| formula | space group | functional | formation enthalpy [eV atom⁻¹] |
|---|---|---|---|
| potassium beryllium hydride K3BeH5 | I4/mcm, no. 140 | ML-r2SCAN meta-GGA | -0.3 |
| potassium sodium copper chloride K2NaCuCl4 | Fddd, no. 70 | ML-r2SCAN+rVV10 | -1.8 |
| BN2 | Pa-3, no. 205 | ML-r2SCAN meta-GGA | -0.2 |
| Zr3TaN4 | Cmmm | ML-r2SCAN meta-GGA | -1.7 |